Values estimated by a neural network for known or invented materials.

Sr₂Sn(001) on top of AlSb(110); ML-r2SCAN+rVV10 (remark: this method failed a lab check); separation work: 1.07 J/m2
SrF₂(111) on top of NiF₂(110); ML-r2SCAN+rVV10 (remark: this method failed a lab check); separation work: 0.90 J/m2
MgO₂H₂(0001) on top of YI₃(0001); ML-r2SCAN+rVV10 (remark: this method failed a lab check); separation work: 0.15 J/m2
C2/m NbSb2(10-1) on F-43m GaAs(111)A, fit 2; ML-r2SCAN+rVV10 (remark: this method failed a lab check); separation work: 0.83 J/m2
P4/nmm SnO(001) on P63/mmc Ti(0001); ML-r2SCAN+rVV10 (remark: this method failed a lab check); separation work: 1.86 J/m2
Cmcm YSi(111) on Fm-3m Cu(100); ML-r2SCAN+rVV10 (remark: this method failed a lab check); separation work: 2.60 J/m2
Mo₅Si₃(100) on top of Ho(10-11); ML-r2SCAN+rVV10 (remark: this method failed a lab check); separation work: 3.47 J/m2
Ti₃B₄(001) on top of NaLuS₂(10-14); ML-r2SCAN+rVV10 (remark: this method failed a lab check); separation work: 1.18 J/m2
Fm-3m PbS(100) on Pm-3m CuAu3(110); ML-r2SCAN+rVV10 (remark: this method failed a lab check); separation work: 1.35 J/m2
As₂Te₃(100) on top of MgTe(11-20), coincidence cell 3; ML-r2SCAN+rVV10 (remark: this method failed a lab check); separation work: 0.20 J/m2
C2/m Sc2Si2O7(110) on Fm-3m BaO(100); ML-r2SCAN+rVV10 (remark: this method failed a lab check); separation work: 1.00 J/m2
Ni(111) on top of YB₁₂(100); ML-r2SCAN+rVV10 (remark: this method failed a lab check); separation work: 4.12 J/m2
La₂O₂S(0001) on top of rhombohedral MoS₂(0001); ML-r2SCAN+rVV10 (remark: this method failed a lab check); separation work: 0.38 J/m2
cubic PbTiO₃(110) on top of hexagonal BN(0001); ML-r2SCAN+rVV10 (remark: this method failed a lab check); separation work: 0.37 J/m2
MgO₂H₂(0001) on top of CaUO₄(01-12); ML-r2SCAN+rVV10 (remark: this method failed a lab check); separation work: 0.50 J/m2
Pbcn W2C(101) on P-4m2 AlInP2(112) [zincblende (110)]; ML-r2SCAN+rVV10 (remark: this method failed a lab check); separation work: 2.79 J/m2
Sn(100) on top of MgO(100); ML-r2SCAN+rVV10 (remark: this method failed a lab check); separation work: 0.44 J/m2
Pm-3m Ti3InN(100) on P42/mnm GeO2(100), fit 2; ML-r2SCAN+rVV10 (remark: this method failed a lab check); separation work: 3.42 J/m2
NbSe₃(001) on top of cubic GeTe(110), coincidence cell 4; ML-r2SCAN+rVV10 (remark: this method failed a lab check); separation work: 0.38 J/m2
AgBr(111) on top of NiSi(111); ML-r2SCAN+rVV10 (remark: this method failed a lab check); separation work: 1.45 J/m2
Sn(100) on top of La₂O₂Se(0001), coincidence cell 3; ML-r2SCAN+rVV10 (remark: this method failed a lab check); separation work: 0.58 J/m2
Cmcm TaB(010) on F-43m BN(110); ML-r2SCAN+rVV10 (remark: this method failed a lab check); separation work: 3.10 J/m2
Be(0001) on top of BaSrTi₂O₆(110) [perovskite (100)]; ML-r2SCAN+rVV10 (remark: this method failed a lab check); separation work: 1.20 J/m2
PtIn₂(111) on top of Al₅C₃N(0001); ML-r2SCAN+rVV10 (remark: this method failed a lab check); separation work: 0.73 J/m2